Neural-network predictions (not calculations).

- Ag5CuAl6 in P-1: ML-r2SCAN+rVV10 estimated band gap 0.00 eV
- fingerite (Cu₁₁V₆O₂₆), (111̄) surface plane: ML-r2SCAN+U specific surface energy 0.71 J/m^2
- a-Ta₀.₅Hf₀.₃₁Ti₀.₁₉O₂.₂₅: ML-r2SCAN+rVV10 (remark: a learned potential made the glass) E-modulus 110 GPa
- amorphous lanthanum boron oxynitride (La₀.₉₁B₀.₀₉O₀.₅₈₆N₀.₆₁): ML-r2SCAN+rVV10 (remark: a learned potential made the glass) E-modulus 65 GPa
- LaBe₂N₂ in No. 140: ML-HSE06 estimated band gap 0.00 eV
- 3C-Ag, dilute solid solution of ruthenium: ML-r2SCAN enthalpy of dissolution of the solute from its elemental form 2.03 eV
- a-Al₀.₆₂Si₀.₁₅Hf₀.₁₃Sr₀.₁O₁.₅₉: ML-r2SCAN+rVV10 (remark: a learned potential made the glass) energy of formation from the elements -3.27 eV/atom
- SiGe (Ge content 31.25%)–SiGe (Ge content 68.75%) heterointerface on GaAs(110): ML-HSE06+SOC (remark: this method failed a lab check) valence band offset (first layer relative to the second layer) -0.21 eV
- (Ga₄H₄N₂)(Ga₂Cl₂) in No. 2: ML-r2SCAN ε_∞ (r2SCAN) 4.87
- amorphous SiO2/HfO2 with an oxide layer of 50% Ra and 50% Ge: ML-r2SCAN (remark: a learned potential made the glass; this method failed a lab check; the HfO2 is largely crystalline) threshold-voltage change (ΔV_TH) -0.804 V
- Sn in Fm-3m, dilute Si solute: ML-r2SCAN enthalpy of dissolution of the solute from its elemental form 1.03 eV
- Ta(110) deposited on SnO₂(100): ML-r2SCAN+rVV10 (remark: this method failed a lab check) work of separation W_sep 4.48 J/m^2
- KHgF₃(110)/MoSe₂(0001) junction: ML-r2SCAN+rVV10 (remark: this method failed a lab check) work of separation W_sep 0.30 J/m^2
- amorphous silicon barium boron oxynitride (Si₀.₄₃Ba₀.₃₅B₀.₂₂O₁.₄₀₅N₀.₀₉): ML-r2SCAN+rVV10 (remark: a learned potential made the glass) energy of formation from the elements -2.93 eV/atom
- LiMg₂Co in No. 160, (011̄8) surface plane: ML-r2SCAN E_vac − E_F 3.38 eV
- LaGdSc₄Au₆ in No. 12: ML-r2SCAN formation energy -0.82 eV/atom